Estimated by a model fitted to DFT

Q: What does ML-predicted r2SCAN+rVV10 give for the Sb (0001)/YAlO3 (001) interface (remark: this method failed a lab check: a work of adhesion's change between two substrates)?
A: The ideal work of separation (W_sep) is 0.43 J m⁻².